## tetragonal intermetallic IrPd2Au4 in No. 139
ML-r2SCAN results
minimum principal-axis bare plasma energy ħω_p,min: 4.4 eV